Estimates for ideal, clean interfaces

Q: What does estimated r2SCAN+rVV10 give for SiO₂(001) [P4₃2₁2]/Rb₂PtC₂(101̄0) [P3̄m1]?
A: The work of separation is 0.89 J/m².

Q: What does estimated r2SCAN+rVV10 give for C2/m Ni3Sn4(20-1) on P-3m1 Co2AlSi2(0001)?
A: The work of separation is 2.55 J/m².

Task: estimate the estimated r2SCAN+rVV10 result for Fm-3m Au(111) on P-62m SrP(10-10) (remark: this method failed a lab check: work of separation).
Answer: work of separation 1.75 J/m²

Q: What does estimated r2SCAN+rVV10 give for P42/mnm GeO2(101) on Fm-3m PbSe(111)?
A: The work of separation is 0.45 J/m².

Q: What does estimated r2SCAN+rVV10 give for CuAu(101) on BaO(110) (rock salt structure) (remark: this method failed a lab check: a work of adhesion's change between two substrates)?
A: The work of separation is 0.99 J/m².

Task: estimate the estimated r2SCAN+rVV10 result for V₃B₄(001) [Immm]/CuRhO₂(101̄4) [R3̄m] (remark: this method failed a lab check: work of separation).
Answer: work of separation 4.52 J/m²

Task: estimate the estimated r2SCAN+rVV10 result for Pb(001) on TiO2(110) (brookite structure) (remark: this method failed a lab check: a work of adhesion's change between two substrates).
Answer: work of separation 0.45 J/m²

Task: estimate the estimated r2SCAN+rVV10 result for ZrAl₃(001) [I4/mmm]/FeB(210) [Pnma].
Answer: work of separation 3.42 J/m²

Q: What does estimated r2SCAN+rVV10 give for Ti₅Si₃(101̄0) [P6₃/mcm]/Gd₃NbO₇(100) [Cmcm] (remark: this method failed a lab check: work of separation)?
A: The work of separation is 2.27 J/m².

Task: estimate the estimated r2SCAN+rVV10 result for PtSi(011) [Pnma]/Po(100) [Pm3̄m].
Answer: work of separation 1.08 J/m²

Q: What does estimated r2SCAN+rVV10 give for Cu₂ZnSnS₄(100) [I4̄]/Si₃Ge(110) [P4̄m2] [diamond structure (100)]?
A: The work of separation is 1.32 J/m².

Q: What does estimated r2SCAN+rVV10 give for P42/mnm CoGa3(111) on P-3m1 TiS2(0001) (remark: this method failed a lab check: work of separation)?
A: The work of separation is 1.03 J/m².